Figure 3. Structure of As1 Bi2 Rb3 S11, whose ML-estimated direct energy gap is 2.6 eV.